Compound	Space group	Theory	Phonon free energy at 100 K [meV per atom]
HfMgO4Sr	Imma, No. 74	ML-DFT (r2SCAN)	59.3
Al4As4BeS	R3m, No. 160	ML-DFT (r2SCAN)	47.2
H31C36N13	R3, No. 146	ML-DFT (r2SCAN)	204.5
CuRbS4Sm2	Cmcm, No. 63	ML-DFT (r2SCAN)	25.8
HgNiMoO6	P1	ML-r²SCAN+U	65.4
MnFe2AlC	P4/mmm	ML-DFT (r2SCAN)	54.9
Au6Se8WZr	F-43m, No. 216	ML-DFT (r2SCAN)	12.7
TlMnTe2Br	P-1	ML-DFT (r2SCAN)	3.9
O5Sr3Zn2	C2, No. 5	ML-DFT (r2SCAN)	45.1
Ag5PS4Te	P4/nmm, No. 129	ML-DFT (r2SCAN)	21.5
Cs3Ga2F9	I213	ML-r²SCAN+U	37.2
O13Ru2Sn2Sr8	C2/m, No. 12	ML-r²SCAN+U	47.4
CsP3Zn4	P4/mmm, No. 123	ML-DFT (r2SCAN)	23.7
SbSr3	Amm2, No. 38	ML-DFT (r2SCAN)	4.9
Ca3HMn3NSi	Pmmm, No. 47	ML-DFT (r2SCAN)	49.6
LiMn2CdF10	C2/c	ML-r²SCAN+U	53.0
MoNa2S4	Pnma, No. 62	ML-r²SCAN+rVV10	32.1
HMnO6W	P4_2nm, No. 102	ML-r²SCAN+U	99.1
Ba2HfTe3	C2/m	ML-r²SCAN+rVV10	6.3
MnSnTeO6	P42nm	ML-r²SCAN+U	69.2
yttrium niobate	C2/c, No. 15	ML-DFT (r2SCAN)	67.0
BeO4Zn3	Cm, No. 8	ML-DFT (r2SCAN)	70.5
C7F7NO6Zn	P1, No. 1	ML-r²SCAN+rVV10	111.7
CdCr5S8	I-4m2	ML-DFT (r2SCAN)	42.2
Fe2O9Ra3W	P6_3mc, No. 186	ML-r²SCAN+U	52.0
Cl8Cs2Nd3	C2/m, No. 12	ML-r²SCAN+U	14.3
C6H4CdN6O8Pb2	C2/c, No. 15	ML-r²SCAN+rVV10	139.7
Ag2Ca	Imma, No. 74	ML-DFT (r2SCAN)	12.3
Cd2Hg6Se9Ta2	P6_3mc, No. 186	ML-r²SCAN+rVV10	7.6
MgNi4Y	P1, No. 1	ML-DFT (r2SCAN)	31.4
Ba3Fe2MoO9	P31m	ML-r²SCAN+U	53.8
Ba3La2N4	C2/c	ML-DFT (r2SCAN)	28.0